Crystal & Symmetry & Theory & Remark & Result \\
\hline
TaV$_{2}$ contact on GaP(110) & - & ML-r2SCAN with HSE06 band edges & this method failed a lab check & Φ$_{Bn}$ 1.16 eV \\
Bi$_{8}$TaSb$_{7}$O$_{32}$ & P$\bar{1}$, No. 2 & ML-G0W0 with spin-orbit coupling & - & estimated electronic band gap 4.23 eV \\
film of Pt$_{3}$Sn(111) on β-silicon nitride-structured Si$_{3}$N$_{4}$(10$\bar{1}$0) & - & ML-r2SCAN+rVV10 with HSE06 band edges & - & Φ$_{Bn}$ 4.08 eV \\
(010)-oriented Mg$_{2}$HgTe$_{3}$ surface & Cc, No. 9 & ML-r²SCAN & - & r²SCAN adsorption energy of H$_{2}$O -1.00 eV \\
(10$\bar{1}$4)-oriented Mo$_{2}$Co$_{3}$Ge surface & P$\bar{3}$m1, No. 164 & ML-RPBE & - & work function φ 4.42 eV \\
Y15Mg3Nb2N19 & P63/mmc & ML-r²SCAN & - & formation energy -1.74 eV per atom \\
GaAsSb (Sb content 50%)/CdS interface on GaSb(001) & - & ML-HSE06 + SOC & this method failed a lab check & band offset VBM(first layer) − VBM(second layer) 1.65 eV \\
Si$_{2}$GeP$_{2}$Os$_{2}$Pt & P1, No. 1 & ML-r2SCAN+rVV10 & - & shear elastic modulus 119 GPa \\